Estimates, from a fitted model

Columns: ML-estimated static dielectric constant; ML-estimated thermal conductivity [W m⁻¹ K⁻¹]
CeO6TaY: 22.8, 3.08
Ba3O22Se3Te5: 15.0, 1.39
CoMnO6Sc2: 17.9, 3.50
AgErO3: 13.4, 3.93
LaTeBO6: 11.4, 4.95
LiMg0.85Fe0.15VO4: 9.6, 3.66
C3Cs: 5.8, 4.91
Li3TaFe0.076O1.646S2.469: 10.3, 1.94
KZnAs3O9: 7.4, 2.41
LiO10RbW3: 21.9, 2.09
double perovskite Ba2DyO6Ta (I4/m, No. 87): 34.2, 2.82
Mn(NO3)2·2H2O: 5.5, 1.49
Al3Cl21Na6Rh2: 4.81, 0.86
Y7Hf3Ta3O24: 24.1, 1.37
Fe6O28S3V4: 11.4, 3.39
Ca2Ti(GeO4)2: 29.2, 2.16
Nb2O15Pb2Ru4: 52, 2.65
TaSnAlO6: 18.3, 11.2
CaFeSiO4(OH): 14.5, 4.36
Li2SrV4O12: 9.1, 1.96
Ce2Ge2MnO7: 13.9, 2.69
Bi12GeO14Se6: 70, 0.84
H2O13Zr6: 20.2, 3.25
VFeWO7: 12.0, 2.44
InO3Tm: 12.1, 9.9
Ba0.7Ca0.3ZrO3: 49.3, 3.03
PbTi0.3Hf0.7O3: 167, 1.37
CaGe2MgO6: 8.8, 5.4
Ag2BaO12V4: 11.5, 1.15
AsO4RbZn: 6.6, 2.07
CuSn0.1Ti0.9O3: 56, 3.02
Ca5CdO16Sb2Ta2: 24.1, 1.61